Ca2GeN2 [P42/mbc, #135] was studied in ML-DFT-r2SCAN, where its imaginary part of the dielectric function at 633 nm equals 1.4.
TcNi4Mg14LiO20 [P-1, #2] was studied in ML-r²SCAN+U, where its gravimetric heat capacity at constant volume (298 K) equals 0.755 kJ/(kg K).
Within ML-DFT-r2SCAN, Ag6PdLi [Fm-3m, #225] is found to have a reflectivity at the dip of 49.0 %.
V_O in W2MnBiO8 [P-1, #2] (in the growth that favours it most) was studied in ML-r²SCAN with HSE06 band edges (remark: further charges may be stable), where its defect formation energy ΔHD,q (q = 0, EF = EV) equals 2.25 eV.